Estimated by a model fitted to DFT

When a film of rhombohedral MoS<sub>2</sub>(0001) on ZnCN<sub>2</sub>(110) is calculated with ML-r2SCAN+rVV10, the work of separation is 0.3 J/m².

When a film of YPt<sub>2</sub>(110) on InTe(110) is calculated with ML-r2SCAN+rVV10, the work of separation is 1.8 J/m².

When a film of Pb<sub>2</sub>ZrTiO<sub>6</sub>(100) [perovskite (110)] on SnO<sub>2</sub>(100) is calculated with ML-r2SCAN+rVV10, the work of separation is 2.3 J/m².

We ran ML-r2SCAN+rVV10 on a film of CaSc<sub>2</sub>O<sub>4</sub>(100) on CuInTe<sub>2</sub>(103) and found that its work of separation is 0.9 J/m².

We ran ML-r2SCAN+rVV10 on a film of Li<sub>2</sub>ZrF<sub>6</sub>(10-10) on InNbO<sub>4</sub>(110) and found that its work of separation is 0.6 J/m².

We ran ML-r2SCAN+rVV10 on a film of Pd<sub>7</sub>Se<sub>2</sub>(100) on Ti(0001) and found that its work of separation is 4.4 J/m².

We ran ML-r2SCAN+rVV10 on a film of ZrB<sub>2</sub>(11-20) on Ca(100) and found that its work of separation is 2.4 J/m².

We ran ML-r2SCAN+rVV10 on Au(111) on Ti5Si3(10−10) (Mn5Si3 structure) (remark: this method has passed no lab check, and failed one on pairs that react) and found that its work of separation is 3 J/m².

We ran ML-r2SCAN+rVV10 on a film of Ta<sub>6</sub>S(001) on Ti<sub>3</sub>O(0001) and found that its work of separation is 4.5 J/m².

We ran ML-r2SCAN+rVV10 on a film of Bi<sub>2</sub>Ru<sub>2</sub>O<sub>7</sub>(100) on NbP(001) and found that its work of separation is 4 J/m².

We ran ML-r2SCAN+rVV10 on Im-3m W(100) on I4/mmm Ba2ZrS4(001) (remark: this method failed a lab check: work of separation) and found that its work of separation is 1.7 J/m².

We ran ML-r2SCAN+rVV10 on I4/mmm Pt2Si(101) on Fd-3m Ge(100) (remark: this method failed a lab check: work of separation) and found that its work of separation is 2.4 J/m².

When F-43m CuI(110) on F-43m GaSb(110) is calculated with ML-r2SCAN+rVV10, the work of separation is 0.8 J/m².

When a film of MoN(11-20) on CaPtF<sub>6</sub>(01-12) is calculated with ML-r2SCAN+rVV10 (remark: this method failed a lab check: work of separation), the work of separation is 2.3 J/m².

We ran ML-r2SCAN+rVV10 on I41/amd WB(112) on Fm-3m NaI(100) (remark: this method failed a lab check: work of separation) and found that its work of separation is 0.7 J/m².

When a film of LuPd(110) on AgAlO<sub>2</sub>(10-10) is calculated with ML-r2SCAN+rVV10 (remark: this method failed a lab check: work of separation), the work of separation is 2 J/m².

When Pm-3m MgAu(110) on Ibam SiS2(110) is calculated with ML-r2SCAN+rVV10 (remark: this method failed a lab check: work of separation), the work of separation is 0.3 J/m².

We ran ML-r2SCAN+rVV10 on Fm-3m Ir(100) on I-42d CuBSe2(101) (remark: this method failed a lab check: work of separation) and found that its work of separation is 2.7 J/m².

When a film of Nb<sub>2</sub>GaC(0001) on CaCN<sub>2</sub>(01-12) is calculated with ML-r2SCAN+rVV10 (remark: this method failed a lab check: work of separation), the work of separation is 1.4 J/m².

When a film of Yb(100) on Rb<sub>2</sub>HgO<sub>2</sub>(001) is calculated with ML-r2SCAN+rVV10 (remark: this method failed a lab check: work of separation), the work of separation is 0.4 J/m².

When Pm-3m YB6(111) on R-3 CaSnO3(0001) is calculated with ML-r2SCAN+rVV10 (remark: this method failed a lab check: work of separation), the work of separation is 0.8 J/m².

When a film of Zr<sub>2</sub>Se(010) on Zr(10-10) is calculated with ML-r2SCAN+rVV10, the work of separation is 3 J/m².

When Zr(0001) in contact with Sr-terminated orthorhombic perovskite-structured SrSnO<sub>3</sub>(010) is calculated with ML-r2SCAN+rVV10 (remark: this method failed a lab check: a work of adhesion's change between two substrates), the work of separation is 1.9 J/m².

When a film of Mo<sub>2</sub>GaC(10-10) on NaI(100) is calculated with ML-r2SCAN+rVV10 (remark: this method failed a lab check: work of separation), the work of separation is 0.4 J/m².